Neural-network predictions.

When the (211) face of NaFePb$_{2}$ in Pm-3, cubic is calculated with ML-r²SCAN, the work function is 3.4 eV.
When amorphous Si60Y34Ti6 oxynitride with 37% N is calculated with ML-r²SCAN (remark: a learned potential made the glass), the formation energy is -2.5 eV/atom.